{"compound": "NiMg2WO6", "space_group": "Pc", "method": "ML-r²SCAN", "electron effective mass [m_e]": 4.9}